Surrogate-model predictions

With ML-estimated HSE, we obtain for a complex of substitutional Hf and substitutional Au in diamond cubic Si (remark: shallow levels aren't counted) a transition level above valence band (+1/0) of 0.22 eV.
With ML-HSE, we obtain for Nb on Hf's site next to interstitial O in HfO2 (Pca21) (remark: shallow levels aren't counted) a transition level above valence band (+1/-1) of 2.09 eV.
With ML-estimated HSE, we obtain for a complex of a Si-for-La substitution and a Si-for-La substitution in hexagonal La2O3 (remark: shallow levels aren't counted) a transition level above valence band (+2/0) of 4.44 eV.
With ML-estimated HSE, we obtain for a complex of a W-for-In substitution and a Mo-for-In substitution in bixbyite In2O3 (remark: shallow levels aren't counted) a transition level above valence band (+5/+4) of 1.34 eV.
Calculations on a complex of an Y-for-Zr substitution and a Mo-for-Zr substitution in monoclinic ZrO2 (P21/c) with ML-HSE (remark: shallow levels aren't counted) yield a transition level above valence band (0/-1) of 3.48 eV.
Calculations on a complex of a Sn-for-Al substitution and a Be-for-Al substitution in wurtzite AlN (P63mc) with surrogate HSE (remark: shallow levels aren't counted) yield a transition level above valence band (0/-2) of 4.96 eV.
With surrogate HSE, we obtain for a complex of a Cl interstitial and a Sc-for-Si substitution in 4H-SiC (P63mc) (remark: shallow levels aren't counted) a transition level above valence band (0/-2) of 2.81 eV.
With ML-HSE, we obtain for a complex of a N interstitial and a Mg-for-Ga substitution in indium gallium zinc oxide (InGaZnO4) (P2/m) (ordered alloy) (remark: shallow levels aren't counted) a transition level above valence band (+2/+1) of 0.54 eV.
With estimated HSE, we obtain for C on N's site next to interstitial Fe in wurtzite GaN (P63mc) (remark: shallow levels aren't counted) a transition level above valence band (+2/+1) of 0.66 eV.
Calculations on Ag on Hf's site next to Ga on Hf's site in HfZrO4 (Pc) (an ordered alloy) with surrogate HSE (remark: shallow levels aren't counted) yield a transition level above valence band (+1/0) of 0.51 eV.
Calculations on Cl on N's site next to Ti on Si's site in Si2N2O (Cmc21) with ML-estimated HSE (remark: shallow levels aren't counted) yield a transition level above valence band (-2/-4) of 6.58 eV.
Calculations on a complex of a F-for-O substitution and an As-for-O substitution in sapphire (Al2O3) with ML-estimated HSE (remark: shallow levels aren't counted) yield a transition level above valence band (+2/+1) of 2.26 eV.
With ML-HSE, we obtain for Al on Si's site next to interstitial vanadium (V, which isn't a vacancy) in α-quartz SiO2 (P3221) (remark: shallow levels aren't counted) a transition level above valence band (-1/-2) of 7.68 eV.